Predictions of a model fitted to DFT for real and hypothetical materials (not calculations).

ML-r²SCAN+U predicts that Cs$_{3}$Sr$_{3}$Ni$_{2}$O$_{8}$ in P2$_{1}$/c, #14 has a m$_{h}$* of 17.1 m₀.
ML-r²SCAN+rVV10 with HSE06 band edges predicts that TiAl$_{3}$(001) [I4/mmm] on ScSeF(10-10) [P6$_{3}$/mmc] (remark: this method failed a lab check) has an n-type Schottky barrier height of 0.41 eV.
ML-r²SCAN+rVV10 predicts that double-layer CrCu$_{2}$Te$_{4}$ (remark: this method failed a lab check) has a separation energy per unit area of 0.394 J m⁻².
ML-HSE06 gives amorphous (SiO$_{2}$)$_{0.651}$(Ta$_{2}$O$_{5}$)$_{0.143}$(MgO)$_{0.126}$(TiO$_{2}$)$_{0.08}$ (remark: a learned potential made the glass) an estimated band gap E$_{g}$ including band-tail states of 4.69 eV.
ML-r²SCAN+rVV10 predicts that CuZn(110)/NbB(010) (remark: this method failed a lab check) has an interface separation energy of 3.64 J m⁻².
ML-r²SCAN gives the Ag$_{3}$InGeO$_{5}$ (010) surface in Pna2$_{1}$, #33 (from the bulk band edges) an E$_{vac}$ − E$_{VBM}$ of 6.05 eV.
ML-r²SCAN predicts that Na$_{3}$SnTi$_{3}$O$_{9}$F in C2/m, #12 has a B$_{0}$ of 101 GPa.
ML-r²SCAN predicts that La$_{2}$PdAg in P2$_{1}$/m, #11 has a B$_{0}$ of 59 GPa.
ML-r²SCAN gives Ba$_{2}$RhIn$_{4}$Sn$_{3}$ in P-4m2, #115 a plasma frequency of 3.18 eV.
ML-r²SCAN predicts that the As$_{2}$MnFe$_{3}$ (0001) surface in P6$_{3}$/mmc, #194 has an electron work function of 4.22 eV.
ML-r²SCAN predicts that the CdAl$_{3}$Sb$_{5}$ (110) surface in P222$_{1}$, #17 has an E$_{vac}$ − E$_{VBM}$ of 4.86 eV.
ML-DD-RSH-CAM predicts that antisite Sr on the Mg sublattice ($\mathrm{Sr_{Mg}}$) in SrMg(CO$_{3}$)$_{2}$ in R-3c, #167 (remark: further charges may be stable) has a trap level E$_{t}$ − E$_{v}$ (0/-) of 7.78 eV.